Provenance: each value below was estimated by a machine-learned model emulating the named method, and none was calculated or measured. Some random noise has been added.

Estimated binding energy for an interstitial Pt atom in the first coordination shell of substitutional Pt in germanium (remark: all defects neutral) (estimated HSE06): about 1.3 eV.
The estimated HSE06 neutral-state binding energy for Mg on the Ge sublattice next to the Mg-on-Ge substitution in Ge is about 1.79 eV.
Note on an extra N atom between lattice sites paired with one Na atom in place of a host Ge atom at nearest-neighbour distance in germanium (remark: all defects neutral): binding energy with estimated HSE06 is about 2.3 eV.
With the estimated r2SCAN functional, the segregation energy (energy change on moving the dopant from inside the semiconductor to its most stable interface site) for the C_i defect at the boundary between Ge(001) and a film of PdSi (remark: an idealized interface) works out to about -2.2 eV.
Turning to the Al interstitial at the buried interface of Ir (fcc)-covered Si(110) (remark: an idealized interface), the estimated r2SCAN segregation energy (best interface site versus semiconductor bulk, negative values favour pile-up) amounts to -3.5 eV.
The predicted segregation energy for P on the Si sublattice in the interfacial region of Al/SiGe(110) (remark: an idealized interface), using estimated r2SCAN, is -0.9 eV.
Next is the 1NN complex of Cd on the B sublattice with the N vacancy in bulk hexagonal BN, where estimated HSE06 puts the binding energy (cost of moving the two defects far apart, all species neutral) at 6.7 eV.
The short answer is that the estimated r2SCAN bulk-to-interface segregation energy for As on the Si sublattice at the buried interface of amorphous Sc0.9Hf0.1O1.55-covered Si(001) (remark: an idealized interface; a learned potential made the glass) is -0.66 eV.
The segregation energy (dopant energy at the best interface site minus that inside the semiconductor) obtained with estimated r2SCAN for Al on the Si sublattice at the YIn/Si(111) interface (remark: an idealized interface) is -1.2 eV.
The predicted total cluster binding energy for the GaS2V complex in Ge (remark: all defects neutral), using estimated HSE06, is 5.5 eV.
The estimated HSE06 data give the neutral complex binding energy for BN (P63/mmc) with an extra N atom between lattice sites sitting right next to Si substituting for N as 2.05 eV.
Within estimated r2SCAN, the segregation energy (dopant energy at the best interface site minus that inside the semiconductor) for the W_i defect where NbSn2 meets SiGe(110) (remark: an idealized interface) comes to -2.3 eV.
The binding energy (separated minus paired, all defects neutral) obtained with estimated HSE06 for an interstitial S atom next to one Hf atom in place of a host Si atom in SiGe is 1.88 eV.
Property: interstitial trapping energy (energy before capture minus energy after, neutral charge states throughout); system: the H interstitial trapped by a cluster of one Zn substituted next to a vacancy in silicon; estimated HSE06 value: about 2.89 eV.
